At the ML-r2SCAN with HSE06 band edges level, a N-for-O substitution in Sr3MgPtO6 (R-3c, no. 167) (remark: further charges may be stable) shows a transition level above valence band (0/-1) of 2.14 eV. According to ML-r2SCAN with HSE06 band edges, a Li-for-Hg substitution in Ag4HgGe2S7 (Cc, no. 9) (remark: further charges may be stable) has a transition level above valence band (0/-1) of 0.08 eV. At the ML-r2SCAN with HSE06 band edges level, a N-for-P substitution in RuP3 (P-1, no. 2) (remark: further charges may be stable) shows a transition level above valence band (0/-1) of 1.51 eV. At the ML-hybrid DFT (HSE06) level, a Sn-for-Sb substitution in Ba5Sb4 (Cmce, no. 64) (remark: further charges may be stable) shows a transition level above valence band (0/-1) of 0.13 eV. According to ML-r2SCAN with HSE06 band edges, a Ce-for-Ca substitution in cotunnite-type calcium difluoride (remark: further charges may be stable) has a transition level above valence band (0/-1) of 8.96 eV. According to ML-DD-RSH-CAM, a Li-for-Zn substitution in ZnIn2TeSe3 (P1, no. 1) (remark: further charges may be stable) has a transition level above valence band (0/-1) of 0.19 eV. According to ML-hybrid DFT (HSE06), Pb on Bi's site in Bi2Se3 (C2/m) (remark: further charges may be stable) has a transition level above valence band (0/-1) of 0.06 eV. According to ML-hybrid DFT (HSE06), a C-for-O substitution in Ba4Ta2O9 (P63/m, no. 176) (remark: further charges may be stable) has a transition level above valence band (0/-1) of 3.20 eV.